| crystal | space group | system | functional | remark | result |
|---|---|---|---|---|---|
| orthorhombic WCo₅Ga₆ | Immm, #71 | - | ML-r²SCAN | - | enthalpy of formation -0.09 eV per atom |
| rhombohedral Ag₂SeBr₆ | R3̄, #148 | - | ML-r2SCAN+rVV10 | - | effective hole mass 2.65 m_0 |
| triclinic Hg₂PbF₆ | P1̄, #2 | - | ML-r2SCAN+rVV10 | - | average electron effective mass 1.14 m_0 |
| Mg₃Ba on a-Al₂O₃ | - | - | ML-r²SCAN | a learned potential made the glass; this method failed a lab check | WF_eff 3.27 eV |
| monoclinic Pb₂(SeO₄)F₂ | C2/c, #15 | substitutional N impurity at the O site | ML-r2SCAN with HSE06 band edges | further charges may be stable | acceptor ionization energy (0/-1) 1.48 eV |
| Cu3NbSe4 | P-43m | - | ML-r²SCAN | - | isotropic average of the lattice thermal conductivity tensor at 300 K without isotopic disorder (phonon Boltzmann equation, r2SCAN meta-GGA) 5.3 W/m·K |
| orthorhombic Cs₄V₂O₃S₄ | Pnma, #62 | - | ML-r²SCAN | - | static ε_r 7.3 |
| P3₁21 Te(101̄0)/F4̄3m GaP(110) junction | - | - | ML-r2SCAN+rVV10 with HSE06 band edges | - | valence band discontinuity ΔE_v (positive if higher in Te) 0.73 eV |
| orthorhombic CaAg | Cmcm, #63 | (150) surface | ML-r²SCAN | - | work function φ 2.94 eV |
| Rb2CrMoO7 | P-1 | Si on Rb's site | ML-HSE06 | further charges may be stable | (+1/0) defect level above the top of the valence band 3.12 eV |
| Se₃₄Si₄₉Te₁₇ glass | - | - | ML-r2SCAN with HSE06's shift | a learned potential made the glass; this method failed a lab check | estimated Tauc bandgap E_g 1.66 eV |
| NaLi3PbO4 | P-1 | - | ML-r²SCAN | - | optical permittivity ε_opt 3.67 |